Estimated by a model fitted to DFT

surrogate HSE06 run on ferroelectric orthorhombic HfO2, complex formed by a B atom occupying a Hf lattice site and a P atom occupying an O lattice site (BHf–PO) finished: binding energy Eb (B_Hf^1- + P_O^3+ → (B_Hf–P_O)^2+, > 0 is attractive) = 3.76 eV